Ca4DyO5 in R-3m was studied in ML-hybrid DFT (HSE06) (remark: 4f levels left out), where its predicted band gap equals 0.0 eV.
Within ML-DFT (r2SCAN), a neutral missing K atom in K2AgAu2 in Cmce (K-rich) is found to have a formation enthalpy of 1.3 eV.
Within ML-r²SCAN+rVV10, the (001) facet of K3Fe5Se5 in C2221 is found to have a work function Φ of 2.5 eV.
the interface of Ba0.5Pb0.5Hf0.25Sn0.75O3 with BaTiO3, strained to PbSnO3 (001) was studied in an ML model of a dielectric-dependent hybrid+SOC (remark: this method failed a lab check), where its conduction band offset of BaTiO3 with respect to Ba0.5Pb0.5Hf0.25Sn0.75O3 equals -1.0 eV.
monolayer GaTe on Ta(100) was studied in ML-r²SCAN+rVV10, where its unrelaxed W_sep equals 4.3 J m⁻².
Within ML-r²SCAN on a learned potential's paths, vacancy-mediated Rh self-diffusion in Ru2Rh3 in Fm-3m (path: the easiest) is found to have an E_m of 2.0 eV.
Within ML-hybrid DFT (HSE06), Ca3Dy4O9 in R-3 (remark: 4f levels left out) is found to have a predicted band gap of 5.4 eV.
Cu at the Mg position in Cs3MgH5 in I4/mcm was studied in ML-r²SCAN with HSE06 band edges (remark: further charges may be stable), where its (-1/0) acceptor level above the valence band equals 1.8 eV.